Machine-learning estimates, not calculations

{"formula": "W5Si3(100) [I4/mcm] deposited on Pb(100) [Fm-3m]", "xc": "estimated r²SCAN+rVV10", "work of separation per unit area [J m⁻²]": 1.83}
{"formula": "Tl(0001)/Sc2O3(110)", "xc": "estimated r²SCAN+rVV10", "remark": "this method failed a lab check: a work of adhesion's change between two substrates", "interface separation energy [J m⁻²]": 0.58}